Surrogate-model predictions

| Formula | Theory | Remark | Work of separation [J/m²] |
|---|---|---|---|
| NbIr (110)/HfSi (001) junction | ML-estimated r2SCAN+rVV10 | - | 3.97 |
| F-43m ZnSe(110) on Pmmm KAuO2(010) | ML-estimated r2SCAN+rVV10 | - | 0.32 |
| Au (111)/PaIr₃ (100) junction | ML-estimated r2SCAN+rVV10 | - | 2.93 |
| CeO₂ (110)/HfGeTe₄ (010) junction | ML-estimated r2SCAN+rVV10 | - | 0.4 |
| BaSiO₃ (001)/PtF₄ (010) junction | ML-estimated r2SCAN+rVV10 | - | 0.67 |
| P-6m2 TaN(10-10) on Pnma Li3PO4(100) | ML-estimated r2SCAN+rVV10 | this method failed a lab check: work of separation | 0.5 |
| Ta₃B₂ (110)/Na₂S (110) junction | ML-estimated r2SCAN+rVV10 | this method failed a lab check: work of separation | 1.46 |
| Fd-3m ZnGa2O4(100) on Fm-3m KH(100) | ML-estimated r2SCAN+rVV10 | - | 1.29 |
| Mo₃Ge (100)/Zr₃Si (100) junction | ML-estimated r2SCAN+rVV10 | - | 4.39 |
| P6/mmm ZrB2(10-11) on Fm-3m ErSb(100) | ML-estimated r2SCAN+rVV10 | - | 1.77 |
| Ta₂AlC (0001)/SbI₃ (0001) junction | ML-estimated r2SCAN+rVV10 | this method failed a lab check: work of separation | 1.5 |
| Pm-3m NiAl(111) on Pca21 HfO2(100) | ML-estimated r2SCAN+rVV10 | this method failed a lab check: work of separation | 1.55 |
| Ba (110) on BaO-terminated BaZrO₃ (001) | ML-estimated r2SCAN+rVV10 | this method failed a lab check: a work of adhesion's change between two substrates | 0.66 |
| Nb₅Te₄ (110)/LiTaO₃ (11-20) junction | ML-estimated r2SCAN+rVV10 | this method failed a lab check: work of separation | 0.78 |
| LaS (100)/SrS (100) junction | ML-estimated r2SCAN+rVV10 | this method failed a lab check: work of separation | 1.34 |
| Ca₄As₂O (001)/CrN (100) junction | ML-estimated r2SCAN+rVV10 | - | 1.11 |